ML estimates for real and hypothetical materials (not calculations)

ML-r2SCAN meta-GGA gives MnNbVAg9 [P3m1] an RMS Fermi velocity of 4.1 ×10⁵ m/s.